Output of a DFT surrogate for materials that may not exist

Calculations on amorphous (ZrO$_{2}$)$_{0.476}$(SiO$_{2}$)$_{0.303}$(Nb$_{2}$O$_{5}$)$_{0.081}$(BaO)$_{0.141}$ with ML-r2SCAN+rVV10 (remark: a learned potential made the glass) yield a ΔE$_{form}$ of -3.3 eV per atom.

Calculations on amorphous Pb44Ti40Hf16 oxide with ML-r2SCAN+rVV10 (remark: a learned potential made the glass) yield a ΔE$_{form}$ of -2.7 eV per atom.

With ML-r2SCAN+rVV10, we obtain for amorphous (SiO$_{2}$)$_{0.802}$(K$_{2}$O)$_{0.174}$(Na$_{2}$O)$_{0.024}$ (remark: a learned potential made the glass) a ΔE$_{form}$ of -2.8 eV per atom.

With ML-r2SCAN+rVV10, we obtain for amorphous (La$_{2}$O$_{3}$)$_{0.26}$(HfO$_{2}$)$_{0.473}$(Al$_{2}$O$_{3}$)$_{0.221}$(Nb$_{2}$O$_{5}$)$_{0.046}$ (remark: a learned potential made the glass) a ΔE$_{form}$ of -3.6 eV per atom.

Calculations on amorphous Ni$_{60}$Ir$_{23}$P$_{17}$ with ML-r2SCAN (remark: a learned potential made the glass) yield a ΔE$_{form}$ of -0.1 eV per atom.

With ML-r2SCAN+rVV10, we obtain for amorphous Ti$_{88}$W$_{12}$ (remark: a learned potential made the glass) a ΔE$_{form}$ of 0.1 eV per atom.

Calculations on amorphous Si97Sc3 oxide with ML-r2SCAN+rVV10 (remark: a learned potential made the glass) yield a ΔE$_{form}$ of -3.0 eV per atom.

Calculations on amorphous In$_{35}$S$_{65}$ with ML-r2SCAN+rVV10 (remark: a learned potential made the glass) yield a ΔE$_{form}$ of -0.6 eV per atom.

Calculations on amorphous (BaO)$_{0.471}$(Al$_{2}$O$_{3}$)$_{0.176}$(SiO$_{2}$)$_{0.353}$ with ML-r2SCAN+rVV10 (remark: a learned potential made the glass) yield a ΔE$_{form}$ of -3.2 eV per atom.

With ML-r2SCAN+rVV10, we obtain for amorphous As32Al38Se30 (remark: a learned potential made the glass) a ΔE$_{form}$ of -0.6 eV per atom.

Calculations on amorphous Y46Mo25Si18La11 oxide with ML-r2SCAN+rVV10 (remark: a learned potential made the glass) yield a ΔE$_{form}$ of -3.3 eV per atom.

Calculations on amorphous Fe$_{67}$B$_{25}$N$_{8}$ with ML-r2SCAN (remark: a learned potential made the glass) yield a ΔE$_{form}$ of 0.0 eV per atom.

With ML-r2SCAN, we obtain for amorphous Ni$_{41}$Co$_{32}$B$_{27}$ (remark: a learned potential made the glass) a ΔE$_{form}$ of 0.0 eV per atom.

Calculations on amorphous (HfO$_{2}$)$_{0.777}$(Al$_{2}$O$_{3}$)$_{0.143}$(BaO)$_{0.08}$ with ML-r2SCAN+rVV10 (remark: a learned potential made the glass) yield a ΔE$_{form}$ of -3.6 eV per atom.

With ML-r2SCAN+rVV10, we obtain for amorphous Zr$_{0.58}$Si$_{0.42}$O$_{1.063}$N$_{0.624}$ (remark: a learned potential made the glass) a ΔE$_{form}$ of -2.6 eV per atom.

Calculations on amorphous As$_{9}$Sb$_{5}$Te$_{86}$ with ML-r2SCAN+rVV10 (remark: a learned potential made the glass) yield a ΔE$_{form}$ of 0.1 eV per atom.